Within ML-DFT (r2SCAN), CaSn(BO3)2 in R-3, no. 148 (temperature: 300) is found to have a lattice contribution to the thermal conductivity at 300 K (directional average, single isotope per element, r2SCAN + BTE) of 11.5 W m-1 K-1.
Within ML-r²SCAN+rVV10, La2YCuS5 in Pnma, no. 62 (absolute temperature 300 K) is found to have a κ_L (isotopically pure) of 1.83 W m-1 K-1.
Within ML-DFT (r2SCAN), Au2Al2Se3O in C2, no. 5 (absolute temperature 300 K) is found to have a κ_L (isotopically pure) of 1.48 W m-1 K-1.
KMg4(BO3)3 in P2/c, no. 13 (absolute temperature 300 K) was studied in ML-DFT (r2SCAN), where its κ_L (isotopically pure) equals 3.8 W m-1 K-1.